Estimates, from a fitted model

# ML-estimated Young's modulus [GPa]
Er2Yb2Lu2Ge6O21 | 168
LiNi2O4 | 108
LaAl0.3Ni4.7 | 160
Cs3N [#193] | 9.1
HoBe12 | 273
HfZrTaTiNbN5 | 418
Rb2CaTi2N2 | 45.2
Cu0.4Zn0.6O | 116
KHgC2 | 31.2
Hf2MgCSeN4 | 105
Co0.95Ni0.05 | 209
Sr2CoCuN2 | 113
PtNiTaTiZrC5 | 298
C12N2O6F14 | 13.0
Pr5Ge3N9 | 170
Nb0.95V0.05C0.964 | 473
Y11As4Se22 | 71
Ag2Se0.9S0.1 | 32.5
Zn0.92Ni4Sb8.56Sn3.44 [Im-3] | 108
NbCr | 184
Hf2Zr5SnMo2C8 | 324
Sm2GeS5 [#55] | 88
Rh2NC | 176
Al2.776C5.149Hf0.072B0.0021O0.0009 [#65] | 194
CuPS2 | 74
SO | 16.5
LaMg3Cd2Au19 | 82
Ti0.3Ta0.7C | 527
Ni0.58Au0.42 [#225] | 139
AlMoP | 260
Sr2In18As2P3 | 54
Nb5.4Sn2.6O0.02 [#229] | 183